Surrogate-model predictions for possibly hypothetical materials (not calculations).

| Crystal | Symmetry | Method | Remark | Result |
|---|---|---|---|---|
| KHgF₃(110) grown on Sm₂O₂S(0001), coincidence cell 2 | - | ML-r2SCAN+rVV10 with HSE06 band edges | 4f levels left out | conduction offset (film less substrate) -2.99 eV |
| cesium magnesium chloride | Fd3̄m | ML-r2SCAN+rVV10 | - | density 3.27 g/cm³ |
| YScN₂ | R3̄m | ML-r2SCAN shifted to the HSE06 gap | - | refractive index at 589 nm (across c) 3.39 |
| cubic CuI(110)/CdTe(100) stack, coincidence cell 2 | - | ML-r2SCAN+rVV10 | - | shortest distance across 2.54 Å |
| In₄Co₂YLa | R3̄m | ML-r2SCAN meta-GGA | - | universal anisotropy index 1.39 |
| BiCrHfO6 | P42nm | ML-r2SCAN+U | - | hole mass (along c) 15.7 m_e |
| Hg₂GaMg₂ | I4/mmm | ML-r2SCAN meta-GGA | - | density 8.37 g/cm³ |
| TaK₂FrS₄ | I4̄2m | ML-r2SCAN + spin-orbit coupling | - | conduction spin splitting coefficient α 0.0739 eV Å |
| NaPb2BiSe4 | P2/m | ML-HSE06 hybrid DFT | - | estimated least direct gap with spin-orbit coupling 0.14 eV |
| Re₂AgNaO₈ | P1̄ | ML-r2SCAN meta-GGA | - | estimated least direct gap slope with log volume 3.18 eV |
| barium hexafluorohafnate | P2₁/c | ML-r2SCAN meta-GGA | - | hole density of states mass 13.1 m_e |
| YZn₄ | I4/m | ML-r2SCAN meta-GGA | - | width of hyperbolic range 0.000 eV |